Machine-learning estimates, not calculations

Calculations on P63/mmc Sm(0001) on P42/mnm MgF2(101) with ML-r2SCAN+rVV10 (remark: this method failed a lab check: work of separation) yield an ideal work of separation of 0.71 J m-2.
Calculations on SrTl(111) on TbZn(110) with ML-r2SCAN+rVV10 yield an ideal work of separation of 1.59 J m-2.